InBrCl₂ (space group No. 136), temp. 300 K / ML-r²SCAN+rVV10 / isotopically pure lattice thermal conductivity: 1.74 W/m-K
Sn₂VO₄ (space group No. 135), temp. 300 K / ML-r²SCAN+U / isotopically pure lattice thermal conductivity: 4.7 W/m-K
CaPdNpO6 (space group P-31c), temperature: 300 / ML-r²SCAN+rVV10 / isotropic average of the lattice thermal conductivity tensor at 300 K without isotopic disorder (phonon Boltzmann equation, r2SCAN meta-GGA): 8.3 W/m-K
Ga₄SiS₄ (space group No. 205), temperature: 300 / ML-r2SCAN meta-GGA / isotropic average of the lattice thermal conductivity tensor at 300 K without isotopic disorder (phonon Boltzmann equation, r2SCAN meta-GGA): 10.1 W/m-K
Sc₂TiO₅ (space group No. 62) / ML-r2SCAN meta-GGA / isotropic average of the lattice thermal conductivity tensor at 300 K without isotopic disorder (phonon Boltzmann equation, r2SCAN meta-GGA): 4.6 W/m-K
Ti₃Sn₄O₁₄ (space group No. 1), temperature: 300 / ML-r2SCAN meta-GGA / isotropic average of the lattice thermal conductivity tensor at 300 K without isotopic disorder (phonon Boltzmann equation, r2SCAN meta-GGA): 6.9 W/m-K
Cd₂Tc(CN)₆ (space group No. 162), temp. 300 K / ML-r2SCAN meta-GGA / isotopically pure lattice thermal conductivity: 1.92 W/m-K
C11H17NO4 (space group Cc), at 300 K / ML-r2SCAN meta-GGA / isotopically pure lattice thermal conductivity: 1.25 W/m-K
Cu₂FeO₃ (space group No. 59), temp. 300 K / ML-r²SCAN+U / isotopically pure lattice thermal conductivity: 10.8 W/m-K
Sb4Te7Pd2Pb2 (space group Pnma) / ML-r²SCAN+rVV10 / isotropic average of the lattice thermal conductivity tensor at 300 K without isotopic disorder (phonon Boltzmann equation, r2SCAN meta-GGA): 0.64 W/m-K
scheelite EuVO₄ / ML-r2SCAN meta-GGA / isotropic average of the lattice thermal conductivity tensor at 300 K without isotopic disorder (phonon Boltzmann equation, r2SCAN meta-GGA): 5.8 W/m-K
PtS₂ (space group No. 12), temp. 300 K / ML-r²SCAN+rVV10 / isotopically pure lattice thermal conductivity: 61 W/m-K
CaAl₂O₄ (space group No. 4), temp. 300 K / ML-r2SCAN meta-GGA / isotopically pure lattice thermal conductivity: 2.87 W/m-K
Sr6V3Pt3Se17 (space group C2), at 300 K / ML-r²SCAN+rVV10 / isotopically pure lattice thermal conductivity: 0.62 W/m-K
HfPtGe (space group No. 216), temperature: 300 / ML-r2SCAN meta-GGA / isotropic average of the lattice thermal conductivity tensor at 300 K without isotopic disorder (phonon Boltzmann equation, r2SCAN meta-GGA): 19.8 W/m-K
TlTbZnTe₃ (space group No. 63), temp. 300 K / ML-r2SCAN meta-GGA / isotopically pure lattice thermal conductivity: 0.56 W/m-K